Compound, Method, Remark, Effective work function (EWF) [eV]
CoLu/amorphous HfSiO4, ML-DFT-r2SCAN, a learned potential made the glass; this method failed a lab check, 3.75
"crystalline Ti3VN4/amorphous HfO2, with 7 O/nm² at the interface", ML-DFT-r2SCAN, a learned potential made the glass; this method failed a lab check, 5.42